Estimates, from a fitted model

Each compound, then its ML-estimated κ_L [W/(m K)]
RuGe0.04Sb2Te0.96 (Im-3): 1.65
AsDyNi: 4.72
Eu0.96Fe4Sb11.84Bi0.1: 1.58
Ti2NiSb3: 3.99
LuZn0.98Au0.02: 5.1
RuSi0.3Bi2Te0.7: 0.93
SrAg2O2: 1.68
SrMg2As2: 5.8
Pd0.99Rh0.01P2 (Pa-3): 29.2
In2TeI (C2/m): 0.81
Na6NiSe4 (P63mc): 1.18
Na2FeAgS3: 1.28
Eu(ScO2)2: 5.5
YbCd2Bi2: 1.64
Sr3Se4: 1.85
EuZnSb: 1.62
PrAl8Si0.73Au4.27: 2.55
Ge0.99Ti0.0194Ga0.0006Te: 1.72
ReSO: 37.1
Cs4HfTe4: 0.413
GeSbSe3: 1.07
RuGe0.12Sb2Te0.88: 1.29
Ba3GaSb3: 0.81
Mn3Si0.35P0.65: 7.1
Eu2MnAs2: 2.07
Sr8.007Ge2.043Bi7.949Se22.8S1.2: 0.53
Sc3IrB3 (Pnma): 11.4
TaAs0.95P0.05S: 7.2
InGa4B6Sb11: 10.4
TlCoS2: 3.74
Ba0.69Sr0.23Fe4Sb12.04: 1.75
ScAuSb: 3.63